Surrogate-model predictions

When a defect pair of a W dopant on a Ga site and a S dopant on a N site in wurtzite gallium(III) nitride is calculated with ML-estimated hybrid DFT (HSE06) (remark: shallow levels aren't counted), the charge-state transition level (+4/+3) referenced to the VBM is 0.63 eV.